Surrogate-model predictions

monoclinic ZrO2, Cr at an interstitial site with N occupying one O site as its nearest neighbour
functional: ML-HSE06
energy gain upon N_O(-1) + Cr_i(+2) → N_O–Cr_i(+1): 1.12 eV

zircon, ZrSiO4, Cu_i interstitial paired with interstitial F
functional: estimated HSE06
remark: shallow levels aren't counted
transition level above valence band (+2/+1): 0.89 eV

diamond cubic Si, C interstitial and an interstitial Li atom on neighbouring sites
functional: ML-HSE06
remark: shallow levels aren't counted
transition level above valence band (+1/0): 0.52 eV

wurtzite GaN, Cu atom at an interstitial site beside O substituting for N
functional: ML-HSE06
binding energy for all-neutral constituents: 1.18 eV

2H-WS2 (P63/mmc), Sn on the W site next to a Ta_W substitution
functional: ML-estimated HSE06
defect-pair binding energy for Sn_W(-2) + Ta_W(-1) → Sn_W–Ta_W(-3): -1.05 eV

monoclinic Ga2O3, nearest-neighbor pair of a Li_i interstitial and a Ti_Ga substitution
functional: estimated HSE06
neutral complex dissociation energy: 0.03 eV

cubic GaP, Hf_Ga substitution next to a N atom at an interstitial site
functional: ML-estimated HSE06
binding energy (positive if they attract) (Hf_Ga(+1) + N_i(-1) → Hf_Ga–N_i(0)): 1.01 eV

TiO2 (I41/amd), mobile interstitial Zn [+3], anatase
functional: ML-estimated r2SCAN
diffusion barrier: 1.01 eV

Hf0.5Zr0.5O2 in hafnia's polar orthorhombic form, with Hf and Zr in alternate (001) planes, Si on the Zr site beside Al in place of one Zr atom
functional: ML-estimated HSE06
defect-pair binding energy for Al_Zr(0) + Si_Zr(+1) → Al_Zr–Si_Zr(+1): 0.59 eV

tetragonal rutile SnO2, first-neighbour pair formed by a single Mg atom replacing Sn and substitutional Mg on the Sn site
functional: ML-predicted HSE06
binding energy (positive if they attract) (Mg_Sn(-1) + Mg_Sn(-1) → Mg_Sn–Mg_Sn(-2)): 0.88 eV

HfO2 (Pca21), Fe_Hf bound to a nearest-neighbour Hf vacancy carrying total charge 0, polar orthorhombic
functional: ML-r2SCAN
energy barrier for diffusion (excluding formation): 2.87 eV

α-quartz GeO2 (P3121), interstitial C and one Sc atom in place of a host Ge atom side by side
functional: ML-predicted HSE06
defect-pair binding energy for Sc_Ge(-1) + C_i(+1) → Sc_Ge–C_i(0): 1.49 eV